Machine-learning estimates, not calculations

## Cs(110) covered by ScRh3(100)
surrogate r2SCAN+rVV10 results
work of interfacial separation: 1.25 J m-2